# ML estimates for real and hypothetical materials

CsNa2Ge2Cl7 (Fmm2) was studied in ML-r2SCAN, where its hole effective mass equals 0.281 m_e. Within ML-r2SCAN+rVV10, Rb2NaRhCl6 (P2_1) is found to have a hole effective mass of 9.2 m_e. Within ML-r2SCAN+rVV10, Na7Sr6Pa2In3Br30 (R-3m) is found to have a hole effective mass of 39 m_e. Within ML-r2SCAN, InSnF5 (C2/c) is found to have a hole effective mass of 2.35 m_e. RbPuTiH4O8 (P1) was studied in ML-r2SCAN, where its hole effective mass equals 10.0 m_e. Ba7ErVGa7B7O32 (Pbam) was studied in ML-r2SCAN, where its hole effective mass equals 10.9 m_e. Within ML-r2SCAN, Mn2Cu(AsO4)2 (R-3m) is found to have a hole effective mass of 5.5 m_e. Within ML-r2SCAN, Ba3PuF10 (Cmcm) is found to have a hole effective mass of 39 m_e. Ba3OSeS (P2_1/m) was studied in ML-r2SCAN+rVV10, where its hole effective mass equals 1.63 m_e. FeTeBr (Cmc2_1) was studied in ML-r2SCAN+rVV10, where its hole effective mass equals 1.49 m_e. Within ML-r2SCAN+rVV10, Rh2S2BrAu (Cm) is found to have a hole effective mass of 1.15 m_e. SnMoF5 (C2/c) was studied in ML-r2SCAN+U, where its hole effective mass equals 4.2 m_e. Within ML-r2SCAN, C6H10O3 (P3_2) is found to have a hole effective mass of 10.8 m_e. La4N2S3 (C2/c) was studied in ML-r2SCAN+rVV10, where its hole effective mass equals 1.74 m_e. K2ScGaBr6 (R-3) was studied in ML-r2SCAN+rVV10, where its hole effective mass equals 1.02 m_e. Within ML-r2SCAN+rVV10, Cr2Mo4H18N12O17 (P-1) is found to have a hole effective mass of 16.2 m_e. Within ML-r2SCAN+rVV10, C6H6TlNaO7 (P-1) is found to have a hole effective mass of 6.3 m_e. Bi3AsSe6 (R3m) was studied in ML-HSE06 + spin-orbit coupling, where its hole effective mass equals 0.34 m_e. Within ML-r2SCAN, Hf3Pd4Bi2Sb2 (I-42m) is found to have a hole effective mass of 0.47 m_e. K3Pb2NpS6 (C2/m) was studied in ML-r2SCAN+rVV10, where its hole effective mass equals 2.10 m_e. Within ML-r2SCAN+U, MgNiSi2O6 (C2/c) is found to have a hole effective mass of 8.3 m_e. Within ML-r2SCAN+rVV10, KNa2VSe4 (Ama2) is found to have a hole effective mass of 1.50 m_e. Y2Cr2O7 (C2/m) was studied in ML-r2SCAN+U, where its hole effective mass equals 7.2 m_e. Within ML-r2SCAN+rVV10, SrDy2O4 (Pnma) is found to have a hole effective mass of 2.96 m_e. Within ML-r2SCAN+rVV10, Cs5AsO4Se12 (P4_2/m) is found to have a hole effective mass of 3.00 m_e. Within ML-r2SCAN+U, Na2MnCr2S6 (C2/m) is found to have a hole effective mass of 2.02 m_e. Within ML-r2SCAN, Sr3GeS4 (Pmm2) is found to have a hole effective mass of 0.64 m_e. Within ML-r2SCAN+U, Mg5Ti2GeTeO14 (Fd-3m) is found to have a hole effective mass of 2.86 m_e. Within ML-r2SCAN+U+rVV10, CsInVBr6 (P312) is found to have a hole effective mass of 24.5 m_e. RhTeI (C2/m) was studied in ML-r2SCAN+rVV10, where its hole effective mass equals 1.15 m_e. Ba2SrS3 (P-3m1) was studied in ML-r2SCAN+rVV10, where its hole effective mass equals 1.05 m_e. Within ML-r2SCAN, Cs3YTe3 (C2/m) is found to have a hole effective mass of 3.7 m_e.